Machine-learning estimates, not calculations

RuAl2 (101) (Fddd)/GeF2 (100) (P212121) stack; surrogate r2SCAN+rVV10; work of separation per unit area 1.82 J/m²
Pm-3m AuZn(100) on Cc Ga2S3(010); surrogate r2SCAN+rVV10 (remark: this method failed a lab check: work of separation); work of separation per unit area 1.02 J/m²